Neural-network predictions.

When Sn9O2F14 (P-3) is calculated with ML-r2SCAN (remark: without LO-TO splitting), the highest-frequency Γ mode without LO–TO splitting is 591 1/cm. We ran ML-r2SCAN on PbZnP2O7 (P21/c) (remark: without LO-TO splitting) and found that its highest-frequency Γ mode without LO–TO splitting is 1182 1/cm. When K2MgSnAu2Se7 (P1) is calculated with ML-HSEsol (remark: without LO-TO splitting), the highest-frequency Γ mode without LO–TO splitting is 304 1/cm. We ran ML-r2SCAN on MoFe2Mg4 (Immm) (remark: without LO-TO splitting) and found that its highest-frequency Γ mode without LO–TO splitting is 358 1/cm. When ZrSn2O6 (C2/m) is calculated with ML-r2SCAN (remark: without LO-TO splitting), the highest-frequency Γ mode without LO–TO splitting is 734 1/cm. We ran ML-r2SCAN on Mg7MnSn7PbW8O48 (P-4) (remark: without LO-TO splitting) and found that its highest-frequency Γ mode without LO–TO splitting is 876 1/cm. We ran ML-r2SCANh on chalcopyrite-type BeSiP2 (remark: without LO-TO splitting) and found that its highest-frequency Γ mode without LO–TO splitting is 611 1/cm. We ran ML-r2SCAN on RaTiTeO6 (P-31c) (remark: without LO-TO splitting) and found that its highest-frequency Γ mode without LO–TO splitting is 705 1/cm. When La3EuZr4O14 (R-3m) is calculated with ML-r2SCAN (remark: without LO-TO splitting), the highest-frequency Γ mode without LO–TO splitting is 718 1/cm. When RbUS2 (R-3m) is calculated with ML-r2SCAN+rVV10 (remark: without LO-TO splitting), the highest-frequency Γ mode without LO–TO splitting is 262 1/cm. When NaLi2Ca2TaO6 (P312) is calculated with ML-PBE0 (remark: without LO-TO splitting), the highest-frequency Γ mode without LO–TO splitting is 739 1/cm. We ran ML-r2SCAN+U on Cs2Fe2HfMo6O24 (P-1) (remark: without LO-TO splitting) and found that its highest-frequency Γ mode without LO–TO splitting is 1003 1/cm. When GdYGaFeO6 (P-1) is calculated with ML-HSE06 (remark: without LO-TO splitting), the highest-frequency Γ mode without LO–TO splitting is 690 1/cm. We ran ML-r2SCAN on Co8Te3S (Pmm2) (remark: without LO-TO splitting) and found that its highest-frequency Γ mode without LO–TO splitting is 351 1/cm. When Sr2PdAgN (P4/mmm) is calculated with ML-r2SCAN (remark: without LO-TO splitting), the highest-frequency Γ mode without LO–TO splitting is 477 1/cm. We ran ML-r2SCAN+U on Ca8TaMnNb3In3O24 (P21) (remark: without LO-TO splitting) and found that its highest-frequency Γ mode without LO–TO splitting is 817 1/cm. We ran ML-r2SCAN on Mg5Si2N6 (C2/c) (remark: without LO-TO splitting) and found that its highest-frequency Γ mode without LO–TO splitting is 963 1/cm. We ran ML-r2SCAN+U on BeCo2(PO4)2 (P-1) (remark: without LO-TO splitting) and found that its highest-frequency Γ mode without LO–TO splitting is 1186 1/cm. When Dy2Re3Si5 (Pm) is calculated with ML-r2SCAN (remark: without LO-TO splitting), the highest-frequency Γ mode without LO–TO splitting is 469 1/cm. When ScAs (F-43m) is calculated with ML-HSE06+D3 (remark: without LO-TO splitting), the highest-frequency Γ mode without LO–TO splitting is 261 1/cm. When RbCuZnTe2 (I-4m2) is calculated with ML-r2SCAN+rVV10 (remark: without LO-TO splitting), the highest-frequency Γ mode without LO–TO splitting is 180 1/cm. We ran ML-r2SCAN+rVV10 on Cd2SiO4 (Fddd) (remark: without LO-TO splitting) and found that its highest-frequency Γ mode without LO–TO splitting is 928 1/cm. When ZnC4N2H4I2 (P21/m) is calculated with ML-r2SCAN (remark: without LO-TO splitting), the highest-frequency Γ mode without LO–TO splitting is 3286 1/cm. When SnTa2O6 (P-1) is calculated with ML-r2SCAN (remark: without LO-TO splitting), the highest-frequency Γ mode without LO–TO splitting is 913 1/cm.